Estimates, from a fitted model

Table. ML-estimated mean atomic volume [Å^3].
LaNa2K5F10 | 17.2
Al6SrH6S2Cl2O | 17.3
V4Bi2SrCs2O15 | 17.5
Tm2HfSO4 | 14.1
CrRbAs2O7 | 14.3
CeO5 | 14.9
K3Pr3P4S16 | 25
Zn4Er8Pb5O21 | 13.9
Zr3P4 | 17.5
Na2GeCdO4 [#62] | 14.3
NdFeGe2 | 18.8
Si2PbSMn2O10 | 12.7
Sr1.9Eu0.1Si5N8 | 12.2
I0.01C21.99H2F10O2S3 | 12.5
GdCsO2 | 19.4
HfSmF7 | 15.7